Q: What does ML-r2SCAN meta-GGA give for ScHfTi2CoPd11 (Amm2)?
A: The formation energy is -0.67 eV atom⁻¹.